formula & space group & theory & result \\
\hline
germanium/GaAs$_{0.9375}$P$_{0.0625}$ interface, coherently strained to (001)-oriented GaAs & - & ML-HSE06 + spin-orbit coupling & estimated bandgap of GaAs$_{0.9375}$P$_{0.0625}$ 1.35 eV \\
CoC$_3$O$_3$I & I$\bar{4}$3m & ML-r2SCAN+rVV10 & vibrational contribution to the free energy at 200 K 78.3 meV per atom \\
Eu-Pd-Sn compound Eu$_2$PdSn$_3$ & R$\bar{3}$m & ML-r²SCAN & rms band velocity at the Fermi level 3.92 ×10⁵ m/s \\
CsZn(SO4)Cl & P21/c & ML-r²SCAN & ω$_{max}$ 1235 cm-1 \\